Surrogate-model predictions

diamond cubic Si (Fd-3m), interstitial Mn beside an extra, interstitial Li atom
functional: ML-estimated HSE06
fixed-charge binding energy (q = 0): 0.49 eV

zinc-blende InP, single B atom replacing In as a nearest neighbour of a vacant In site
functional: ML-predicted HSE06
pair binding energy for a Fermi level at mid-gap: 0.17 eV

SiGe, ordered as zinc blende (the real alloy is random), B on Si's site next to interstitial Li
functional: surrogate HSE06
binding energy (positive if they attract) (between neutral defects): 1.46 eV

wurtzite AlN, nearest-neighbour pair of one Al atom in an interstitial position and Fe substituting for Al
functional: ML-HSE06
complex binding energy, Fe_Al(0) + Al_i(+2) → Fe_Al–Al_i(+2): 2.81 eV

CuAu-type InGaAs2, nearest-neighbor pair of F at an As site and B substituting for In, an ordered alloy
functional: ML-predicted HSE06
binding energy (attraction positive) for B_In(0) + F_As(+2) → B_In–F_As(+2): 0.41 eV

crystalline InGaZnO4, with Ga and Zn ordered in rows, complex of Re on the Ga sublattice and substitutional Zr on the In site at nearest-neighbour separation
functional: ML-HSE06
binding energy (positive if they attract) (Re_Ga(0) + Zr_In(+1) → Re_Ga–Zr_In(+1)): 0.15 eV

β-Ga2O3, Li_Ga-Nb_Ga complex
functional: estimated HSE06
complex binding energy with E_F at the host's own trapped hole's level: -0.17 eV

diamond (C), strontium atom occupying a carbon site beside boron in place of one carbon atom
functional: ML-estimated HSE06
complex binding energy for total charge -1: 1.34 eV

monoclinic ZrO2, single Si atom replacing Zr directly beside a single As atom replacing O
functional: ML-predicted HSE06
complex binding energy for total charge -1: 1.57 eV

wurtzite GaN (P63mc), C_N substitution next to a Te_N substitution
functional: ML-predicted HSE06
stabilization energy of the pair in C_N(0) + Te_N(+2) → C_N–Te_N(+2): 1.3 eV

bulk 2H-MoS2, Ge on Mo's site next to N on S's site
functional: ML-predicted HSE06
binding energy of the -2 complex: -0.3 eV

wurtzite ZnO, Sc at a site normally held by Zn with Al substituting for Zn as its nearest neighbour
functional: surrogate HSE06
binding energy (positive if they attract) (between neutral defects): -0.45 eV

monoclinic HfO2, nearest-neighbour pair of W on the Hf sublattice and a single C interstitial
functional: ML-estimated HSE06
defect-pair binding energy for W_Hf(0) + C_i(0) → W_Hf–C_i(0): 1.47 eV

bixbyite In2O3, Sc on In's site next to Zr on In's site
functional: ML-predicted HSE06
binding energy (positive if they attract) (between neutral defects): 0.08 eV

rutile TiO2 (P42/mnm), single Ni interstitial adjacent to one H atom in an interstitial position
functional: ML-HSE06
binding energy of the +2 complex: 0.04 eV

rutile SnO2, Ga on O's site next to interstitial Li
functional: estimated HSE06
charge-conserving binding energy for Ga_O(-1) + Li_i(+1) → Ga_O–Li_i(0): 0.82 eV

h-BN (P63/mmc), Ag-on-B substitution and Y substituting for B side by side
functional: surrogate HSE06
binding energy of the 0 complex: 1.62 eV

ZnTe (F-43m), 1NN complex of interstitial C with the Al-on-Zn substitution
functional: surrogate HSE06
pair binding energy (Al_Zn(+1) + C_i(-2) → Al_Zn–C_i(-1)): 1.19 eV

4H-SiC (P63mc), nearest-neighbour configuration of the Fe interstitial and one S atom in place of a host C atom
functional: surrogate HSE06
binding energy for S_C(+2) + Fe_i(0) → S_C–Fe_i(+2): 0.04 eV

hexagonal La2O3 (P-3m1), Hf occupying one La site paired with Cd occupying one La site at nearest-neighbour distance
functional: ML-estimated HSE06
binding energy in the neutral charge state: 4.55 eV

ZB gallium arsenide, vanadium in an interstitial position complexed with beryllium in an interstitial position
functional: estimated hybrid DFT (HSE06)
binding energy of the complex ((Be$_\text{i}$–vanadium$_\text{i}$)$^{+1}$ formed from Be$_\text{i}^{0}$ + vanadium$_\text{i}^{+1}$, energy cost of separating the pair): 0.87 eV

cubic GaP, In_Ga-Sn_Ga pair
functional: ML-estimated HSE06
binding energy (positive if they attract) (In_Ga(0) + Sn_Ga(+1) → In_Ga–Sn_Ga(+1)): 0 eV

alpha-Ge, As substituting for Ge next to a Ge interstitial
functional: ML-predicted HSE06
binding energy (positive if they attract) (Fermi level at the conduction band's bottom): 0.52 eV

theta-Al2O3 (C2/m), W occupying one Al site in the first coordination shell of Ta substituting for Al
functional: surrogate HSE06
fixed-charge binding energy for Ta_Al(+1) + W_Al(+1) → Ta_Al–W_Al(+2): 0.03 eV